Surrogate-model predictions

crystal  symmetry  system  method  remark  result
alpha-quartz SiO2  P3221  nearest-neighbour pair of Al on the Si sublattice and substitutional Re on the Si site  ML-predicted HSE06  shallow levels aren't counted  energy of the -1/-2 transition above the valence band top 7.26 eV
monoclinic ZrO2  P21/c  substitutional Cu on the Zr site with the Mg_Zr substitutional defect as its nearest neighbour  estimated HSE06  shallow levels aren't counted  CBM-referenced depth of ε(0/-1) 4.28 eV